Output of a DFT surrogate for known or invented materials (not calculations).

Crystal, Symmetry, Case, Functional, Remark, Result
Si3Ni2Pt4, P4/mmm, -, ML-r2SCAN meta-GGA, -, bulk modulus B0 224 GPa
"cubic LaRu₂(100) deposited on cubic MgS(100), fit 2", -, -, ML-r2SCAN+rVV10 with HSE06 band edges, this method failed a lab check, barrier height ΦBn 1.13 eV
Hf₂ThGe₃O₉, No. 19, 300 K, ML-r2SCAN meta-GGA, -, lattice thermal conductivity without isotope scattering 1.53 W/m-K
1L ZrNCl in contact with NiSi₂(111), -, -, ML-r2SCAN+rVV10, -, work per unit area to rigidly separate the interface 0.27 J m-2